Machine-learning estimates, not calculations

According to ML-estimated HSE, P diffusing interstitially in aluminum arsenide (AlAs) (charge state +1) has a migration barrier of 0.91 eV.
At the ML-estimated r²SCAN level, He diffusing interstitially in fluorite-type cobalt disilicide in Fm-3m, no. 225 shows a migration barrier of 0.28 eV.
According to ML-r²SCAN, In diffusing interstitially in tetragonal zirconium dioxide in P4₂/nmc, no. 137 (charge state +1) has a migration barrier of 1.45 eV.
According to ML-predicted r²SCAN, Nb-vacancy-assisted migration of Nb-site Mg in niobium (Nb) has a migration barrier of 0.91 eV.